Task: estimate the ML-r2SCAN result for Y<sub>2</sub>Zn<sub>3</sub>Ag<sub>3</sub>B<sub>4</sub> (space group P4<sub>2</sub>/mmc).
Answer: interband imaginary permittivity ε″ at 2 eV 11.5

Q: What does ML-HSE06 give for N replacing Se in ordered Cd<sub>0.125</sub>Zn<sub>0.875</sub>Se (space group F-43m) (remark: further charges may be stable)?
A: The (0/1-) CTL below the CBM is 2.11 eV.